Learned estimates of DFT results (not calculations)

With ML-r²SCAN+rVV10, we obtain for the (001) surface of LiSi6N4 in P1 a VBM depth below vacuum of 4.4 eV.

With ML-DFT (r2SCAN), we obtain for In₂₁.₄Nb₁₁.₂Hf₂.₅O₆₅ glass (remark: a learned potential made the glass) a static relative permittivity of 19.

With ML-r²SCAN+rVV10, we obtain for PdTe₂S₄ in P4mm a modulus of rigidity (G) of 12 GPa.

Calculations on LiZnPS₄ in I4̄ with ML-r²SCAN+rVV10 yield a bulk elastic modulus of 35 GPa.

With ML-r²SCAN+rVV10, we obtain for Cs₃BiO₄ in P1̄ a modulus of rigidity (G) of 11 GPa.

Calculations on NaK2InBr4 in P2/m with ML-r²SCAN+rVV10 yield an estimated Eg of 3.1 eV.

Calculations on HfAgAu4 in C2/m with ML-DFT (r2SCAN) yield a formation energy per atom of -0.3 eV/atom.

Calculations on the (100) face of CuAuB₂Se₄ in P2₁ (from the bulk band edges) with ML-hybrid DFT (HSE06) yield a VBM depth below vacuum of 5.6 eV.

With ML-HSE06+SOC, we obtain for GaSb/Al0.75Ga0.25As0.5625Sb0.4375 on InP(001) (remark: this method failed a lab check) a ΔEc (second layer relative to the first layer) of 0.0 eV.

Calculations on monolayer BiOCl on Pb(111) with ML-r²SCAN+rVV10 with HSE06 band edges (remark: this method failed a lab check) yield a barrier height ΦBn of -0.3 eV.

Calculations on an Al₀.₂₅Ga₀.₇₅As/Al₀.₈₁₂₅Ga₀.₁₈₇₅As₀.₆₂₅Sb₀.₃₇₅ heterostructure on a (001) In₀.₅₆₂₅Al₀.₄₃₇₅P substrate with ML-HSE06+SOC (remark: this method failed a lab check) yield a ΔEc (second layer relative to the first layer) of 0.1 eV.

With ML-DFT (r2SCAN), we obtain for NiGe on AlN(000-1) an interfacial energy of 2.2 J/m2.

Calculations on SMnPtSi₂ in I4̄m2 with ML-DFT (r2SCAN) yield a bulk elastic modulus of 110 GPa.

With ML-DFT (r2SCAN), we obtain for ZrNi6Si2 in P-3m1 a modulus of rigidity (G) of 61 GPa.

Calculations on a germanium dopant on a selenium site (GeSe) in ordered ZnSe₀.₇₅S₀.₂₅ in R3m with ML-r²SCAN with HSE06 band edges (remark: further charges may be stable) yield a (0/−) acceptor level above the valence band of 1.4 eV.

With ML-r²SCAN, quasi-harmonic to first order, we obtain for RbNb₃N₄ in Pm3̄m an αV/3 at 300 K (r2SCAN) of 10 10⁻⁶/K.